compound; symmetry; functional; predicted band-gap energy [eV]
indium aluminum chromium sulfide In2AlCrS6; #15; ML-DFT-HSE06; 2.2
Te22H24CdCl2N8O2S2; #2; ML-DFT-HSE06; 1.1
Pb(TiO3)2; #148; ML-DFT-HSE06; 2.9
Sr7Ti8GeU8O48; #149; ML-HSEsol; 3.3
francium sodium lead chloride FrNaPbCl4; #107; ML-DFT-HSE06; 3.6
SiVO4; Cmmm; ML-GW (G0W0 from r2SCAN); 1.7
In2Ge2O5; C2/m; ML-DFT-HSE06; 1.3
Y3MgAsPRhO12; #163; ML-DFT-HSE06; 4.0
thallium silver zirconium telluride TlAgZrTe3; #63; ML-DFT-HSE06; 0.3
magnesium silver phosphide MgAg2P4; #70; ML-DFT-HSE06; 0.4
ScC3N5; #1; ML-DFT-HSE06; 2.2
C7H17NO2Si; P21; ML-DFT-HSE06; 6.6
lanthanum hafnium oxide La4Hf3O12; #148; ML-G0W0 with spin-orbit coupling; 6.6
ScPPd5Se9; Cmcm; ML-DFT-HSE06; 0.0
ordered Ba1.5Sr0.5PHO5; #2; ML-DFT-HSE06; 6.8
BaCuGa3Si3O12; #147; ML-DFT-HSE06; 3.0
RbTlBr2F2; #63; ML-DFT-HSE06; 2.7
Cs3Pa3WS6O6; #164; ML-DFT-HSE06; 1.9
LaAl3O4Br4; #12; ML-DFT-HSE06; 5.1
ZnCd8I10; P21212; ML-DFT-HSE06; 2.2
Na2ZnGeSe4; #121; ML-GW (G0W0 from r2SCAN); 2.7
Na2TiO3; Cmcm; ML-GW (G0W0 from r2SCAN); 6.3
osmium hafnium silicide Os2HfSi; #225; ML-GW (G0W0 from r2SCAN); 0.6
Gd2AlHg3Cl3O18; #163; ML-DFT-HSE06; 4.1